Rough figures, taken from calculations and perturbed at random.

The short answer is that the approximate HSE06 hybrid DFT pairing energy (positive means attraction) for neutral pair from neutral constituents for Be on Al's site next to O on As's site in zinc-blende AlAs (F-43m) is about 2.53 eV.
System: a phosphorus dopant on a silicon site next to a carbon dopant on a silicon site in alpha-quartz silicon(IV) oxide (No. 154); functional: approximate HSE06 hybrid DFT; pairing energy (positive means attraction) for neutral pair from neutral constituents: about 1.0 eV.
[approximate HSE06 hybrid DFT] The pairing energy (positive means attraction) for neutral pair from neutral constituents for Al on Zr's site next to F on O's site in HfZrO4 (Pc, an ordered alloy) is about 4.61 eV.
Approximate HSE06 hybrid DFT predicts the pairing energy (positive means attraction) for neutral pair from neutral constituents for a lanthanum dopant on a hafnium site next to a lanthanum dopant on a hafnium site in ferroelectric orthorhombic hafnium(IV) oxide to be about 0.78 eV.
Within approximate HSE06 hybrid DFT, the pairing energy (positive means attraction) for neutral pair from neutral constituents for a titanium dopant on a hafnium site next to a fluorine dopant on an oxygen site in monoclinic hafnium(IV) oxide (No. 14) comes to about 1.8 eV.
If approximate HSE06 hybrid DFT is used for B on Si's site next to interstitial F in alpha-quartz SiO2 (P3221) (remark: B_Si–F_i(0) can rearrange into a lower defect; B_Si–F_i can rearrange into a lower defect; F_i can rearrange into a lower defect), the resulting pairing energy (positive means attraction) for neutral pair from neutral constituents is about 2.71 eV.
Next is Sn on Si's site next to interstitial Li in α-quartz SiO2 (P3221), where approximate HSE06 hybrid DFT puts the pairing energy (positive means attraction) for neutral pair from neutral constituents at 2.86 eV.
When a zinc dopant on a gallium site next to a sulfur dopant on an arsenic site in zinc-blende gallium monoarsenide (No. 216) is treated with approximate HSE06 hybrid DFT, the pairing energy (positive means attraction) for neutral pair from neutral constituents is about 2.17 eV.
The value we adopt for the approximate HSE06 hybrid DFT pairing energy (positive means attraction) for neutral pair from neutral constituents of a nitrogen dopant on an oxygen site next to a nitrogen dopant on an oxygen site in baddeleyite-type hafnium(IV) oxide is about 1.59 eV.
